Estimated by a model fitted to DFT

| Formula | Space group | System | Method | Remark | Transition level above valence band (+1/0) [eV] |
|---|---|---|---|---|---|
| monoclinic HfO2 | P21/c | La on Hf's site next to Na on Hf's site | ML-estimated DFT-HSE06 | shallow levels aren't counted | 0.54 |